Surrogate-model predictions

Compound; Space group; Case; Theory; Result
InGaZnO4; P2/m; complex of F in place of one O atom and a Sb_Ga substitution, an ordered alloy; ML-predicted HSE06; binding energy with pair and constituents neutral -0.26 eV
cubic InP; F-43m; Al on In's site next to interstitial H; ML-HSE06; stabilization energy of the pair in Al_In(0) + H_i(-1) → Al_In–H_i(-1) 0.21 eV